ML-r2SCAN shifted to the HSE06 gap gives AgCaAl3N4 in I41/a an onset of direct absorption at 10 per μm of 4.39 eV.
ML-r2SCAN+rVV10 shifted to the HSE06 gap predicts that orthorhombic I7 Nb3 Se5 in #35 has an onset of direct absorption at 10 per μm of 2.47 eV.